Formula & Space group & Method & F_vib(600 K) [meV/atom] \\
\hline
CaSi2Se5 & Cmce & ML-r²SCAN & -160 \\
tetragonal In3AlNa4K8P8 & P4/n & ML-r2SCAN+rVV10 & -169 \\
monoclinic Al4BaO7 & C2/c & ML-r²SCAN & -13 \\
hexagonal Y7Al & P-6m2 & ML-r²SCAN & -202 \\
Ca3V2Ga18 & Fd-3m & ML-r²SCAN & -170 \\
monoclinic Ta6CaO16 & Pm & ML-r²SCAN & -44 \\
Sr3UO6 & P21/c & ML-r²SCAN & -99 \\
monoclinic MoVNaO6 & Cc & ML-r²SCAN & -45 \\
monoclinic Li2K2GeS4 & P2/c & ML-r²SCAN & -132 \\
Sr2La3Sb3O14 & R-3m & ML-r²SCAN & -65 \\
orthorhombic NiC6N2H4Cl2 & Pmc21 & ML-r2SCAN+rVV10 & 91 \\
monoclinic CoMnO3 & C2/c & ML-r2SCAN+U & -22 \\